# Properties predicted by machine learning for known or invented materials

With ML-r2SCAN meta-GGA, we obtain for LaBO3 (P63) a bulk modulus K of 116 GPa.
With ML-r2SCAN meta-GGA, we obtain for Zr₄Ti₃Zn₆Cd₂ (I4/mcm) a bulk modulus K of 105 GPa.
Calculations on LiLaO₂ (Pnma) with ML-r2SCAN meta-GGA yield a bulk modulus K of 101 GPa.
Calculations on CdAl₂SnN₄ (Pc) with ML-r2SCAN+rVV10 yield a bulk modulus K of 175 GPa.
With ML-r2SCAN meta-GGA, we obtain for Mg₂ZnSnF₈ (Cmmm) a bulk modulus K of 90 GPa.
With ML-r2SCAN+rVV10, we obtain for KSc₂AlS₄ (R3̄m) a bulk modulus K of 66 GPa.
With ML-r2SCAN meta-GGA, we obtain for Ho4MgGa12 (Im-3m) a bulk modulus K of 77 GPa.
With ML-r2SCAN meta-GGA, we obtain for La12TbCo2Ag4 (P-3m1) a bulk modulus K of 33.4 GPa.